Estimates, from a fitted model

Each compound, then its ML-estimated longitudinal sound velocity [km·s⁻¹]
MoTa4Ce: 3.89
Sr0.92Sn10.03Sb1.97Mo4: 4.30
Pt15Co9Cs: 4.23
thulium tribromide: 2.51
TlCo2P2O7: 4.84
Cs3Nb2I3Cl10: 2.28
Pd2BiInZr2: 4.46
Pr0.068Nd0.782Fe4Sb12: 4.41
Mg1.96Cd0.04Si0.39Sn0.6Bi0.01: 5.6
ZnV3: 5.7
Ir3VMn2Hf2: 4.59
Ta3SmSr3O12: 5.5
Sn2Zr3Ge: 5.1
ZrPSb: 5.4